About these data: all values are estimated by a machine-learned model of the named method and are neither calculated nor measured. Some random noise has been added.

Entry for a pair of adjacent defects in SiGe, ordered as zinc blende (the real alloy is random) comprising the O_Si substitutional defect and an extra C atom between lattice sites: ML-estimated HSE06 pair binding energy (energy of the isolated neutral defects minus that of the neutral pair) = 2.7 eV.
Estimated segregation energy (best interface site versus semiconductor bulk, negative values favour pile-up) for interstitial vanadium at the SiGe(001) face beneath a layer of Er5Si3 (remark: an idealized interface) (ML-estimated r2SCAN): -1.58 eV.
In ML-estimated r2SCAN, the impurity-modified work of separation associated with a film of Au(001) on SnO2(100) (rutile structure) with Cl impurities at 8.8e14 cm⁻² at the interface (remark: not checked against measurements) is about 0.1 J/m².
In this work, the relaxed separation work for the Au(001)-on-NaF(001) (rock salt structure) interface carrying H at an areal density of 10.5 nm^-2 (remark: not checked against measurements) at the ML-estimated r2SCAN level is 0.0 J/m2.
Applied to Sc at an interstitial site trapped by a dopant-vacancy complex of composition NV in silicon (remark: all defects neutral), ML-estimated HSE06 gives the stepwise interstitial binding energy as 3.9 eV.
